Throughout this document, values are a machine-learned model's estimates of what the named functional would produce, not calculations or measurements. Some random noise has been added.

ML-r2SCAN puts the best-site segregation energy for Ge at a site normally held by Si at the interface that Si(001) forms with Ca (remark: an idealized interface) at -0.3 eV.
Note on the Sc_i defect at the Si(001) face beneath a layer of Ta2AlC (remark: an idealized interface): segregation energy (final minus initial energy as the dopant leaves the semiconductor interior for the best interface site) with ML-r2SCAN is -1.7 eV.
If you need the segregation energy per dopant atom for Ga substituting for Ge located at the Ge(001)/amorphous Al2Si2O7 boundary (remark: an idealized interface; a learned potential made the glass), ML-r2SCAN gives -0.6 eV.
The segregation energy (minimum dopant energy over interface sites minus its energy within the semiconductor) that ML-r2SCAN assigns to Te on a host lattice site at an interface site in the amorphous SnO2/Si(001) stack (remark: an idealized interface; a learned potential made the glass) is -1.61 eV.
Here the bulk-to-interface segregation energy for one Mn atom in an interstitial position at the junction of PtGa2 and Ge(111) (remark: an idealized interface) is given by ML-r2SCAN as -3.2 eV.
With ML-r2SCAN, the bulk-to-interface segregation energy for the B-on-Si substitution placed at the Cr3Si (A15)-on-SiGe(001) interface (remark: an idealized interface) is about -1.11 eV.
In ML-r2SCAN, the energy of segregation (dopant at the optimal interface site minus dopant in the semiconductor) associated with an interface between Hf2Au and Si(110) containing a single C interstitial (remark: an idealized interface) is -2.6 eV.
Within ML-r2SCAN, the minimum segregation energy (interface minus semiconductor interior, at the most favourable site) for one Pt atom in an interstitial position at the boundary between Si(110) and a film of CoSi2 (remark: an idealized interface) comes to about -1.2 eV.
For reference, the ML-r2SCAN segregation energy (negative when the best interface site is more stable than a site inside the semiconductor) for the Al_i defect at the interface of PtGe on Si(111) (remark: an idealized interface) is -2.2 eV.
Going by ML-r2SCAN, the segregation energy per dopant atom for the Be_Si substitutional defect at the buried interface of Pt2Ge-covered Si(001) (remark: an idealized interface) should be about -2.22 eV.
What does ML-r2SCAN give for the segregation energy (minimum dopant energy over interface sites minus its energy within the semiconductor) of the Sc interstitial at the interface between Gd (hcp) and Si(001) (remark: an idealized interface)? about -0.9 eV.
ML-r2SCAN puts the minimum segregation energy (interface minus semiconductor interior, at the most favourable site) for the Cr3Ge (A15)/SiGe(001) heterointerface hosting substitutional Zn (remark: an idealized interface) at -0.98 eV.
